Estimates for ideal, clean interfaces

With ML-estimated r2SCAN+rVV10, we obtain for I4/mcm TiSb2(110) on Fm-3m DyH2(111) a separation work of 1.62 J/m^2.

With ML-estimated r2SCAN+rVV10, we obtain for BaMoO<sub>4</sub>(112) [I4<sub>1</sub>/a] deposited on LiBr(100) [Fm-3m] a separation work of 0.54 J/m^2.

Calculations on Ga(111) [Cmce] deposited on Ru(10-11) [P6<sub>3</sub>/mmc] with ML-estimated r2SCAN+rVV10 yield a separation work of 4.03 J/m^2.

Calculations on Ta<sub>2</sub>B(101) [I4/mcm] deposited on ScAs(100) [Fm-3m] with ML-estimated r2SCAN+rVV10 yield a separation work of 2.83 J/m^2.

With ML-estimated r2SCAN+rVV10, we obtain for InN(10-10) [P6<sub>3</sub>mc] deposited on MgO<sub>2</sub>H<sub>2</sub>(0001) [P-3m1] a separation work of 0.76 J/m^2.

Calculations on ScAl<sub>3</sub>(111) [Pm-3m] deposited on Co(111) [Fm-3m] with ML-estimated r2SCAN+rVV10 yield a separation work of 3.56 J/m^2.

Calculations on I-42m Cu2ZnSiTe4(110) on R-3m RbNdS2(10-14) with ML-estimated r2SCAN+rVV10 yield a separation work of 0.46 J/m^2.

With ML-estimated r2SCAN+rVV10, we obtain for Ni<sub>3</sub>N(11-21) [P6<sub>3</sub>22] deposited on CoGa(110) [Pm-3m] a separation work of 3.36 J/m^2.

With ML-estimated r2SCAN+rVV10, we obtain for CdS(11-20) [P6<sub>3</sub>mc] deposited on BeF<sub>2</sub>(10-11) [P3<sub>1</sub>21] a separation work of 0.44 J/m^2.

Calculations on NbB(010) [Cmcm] deposited on MgF<sub>2</sub>(101) [P4<sub>2</sub>/mnm] with ML-estimated r2SCAN+rVV10 (remark: this method failed a lab check: work of separation) yield a separation work of 0.92 J/m^2.

Calculations on GeTe(100) [Fm-3m] deposited on Sr<sub>2</sub>Ta<sub>2</sub>O<sub>7</sub>(010) [Cmcm] with ML-estimated r2SCAN+rVV10 yield a separation work of 0.37 J/m^2.

Calculations on NbRh<sub>3</sub>(110) [Pm-3m] deposited on CuAlO<sub>2</sub>(01-12) [R-3m] with ML-estimated r2SCAN+rVV10 (remark: this method failed a lab check: work of separation) yield a separation work of 1.59 J/m^2.

Calculations on Fe<sub>3</sub>Al(100) [Fm-3m] deposited on PtGe(001) [Pnma] with ML-estimated r2SCAN+rVV10 yield a separation work of 3.44 J/m^2.

With ML-estimated r2SCAN+rVV10, we obtain for Fm-3m LaSb(100) on Fm-3m LiH(100) (remark: this method failed a lab check: work of separation) a separation work of 0.4 J/m^2.

Calculations on Fm-3m AgBr(110) on F-43m CdS(100) with ML-estimated r2SCAN+rVV10 yield a separation work of 0.78 J/m^2.

With ML-estimated r2SCAN+rVV10, we obtain for Cu<sub>3</sub>Au(111) [Pm-3m] deposited on Ba<sub>3</sub>Nb<sub>2</sub>O<sub>8</sub>(0001) [R-3m] (remark: this method failed a lab check: work of separation) a separation work of 0.45 J/m^2.